Within ML-r²SCAN+rVV10, Ba₃MnBr₈ in No. 139 is found to have a formation energy of -2.21 eV atom⁻¹.
a Nb₄N₅/O-terminated diamond(111) Schottky junction was studied in ML-r²SCAN with HSE06 band edges (remark: this method failed a lab check), where its Schottky barrier to the conduction band equals 3.45 eV.
Within ML-r²SCAN+rVV10, CuGaSb₂(101) surface in No. 122 is found to have a surface formation energy of 0.69 J m-2.
Within ML-r²SCAN+rVV10 with HSE06 band edges, a Zn(0001) coating on SnO₂(101) is found to have a Schottky barrier to the conduction band of -0.25 eV.
Within ML-r2SCAN meta-GGA, CuTcSe₄ in No. 152 is found to have an incompressibility of 16.0 GPa.
amorphous Si44Sr31La25 oxynitride with 14% N was studied in an ML model of a learned potential, where its ρ_mass equals 4.30 g/cm^3.
CoGa₁₄AlO₂₄ in No. 1 was studied in ML-r2SCAN meta-GGA, where its formation energy equals -2.10 eV atom⁻¹.
Within ML-r²SCAN+rVV10 with HSE06 band edges, Fm-3m ThO2(111) on Fm-3m Cs2TeCl6(100), fit 3 is found to have a valence band discontinuity ΔEv (positive if higher in the film) of -0.45 eV.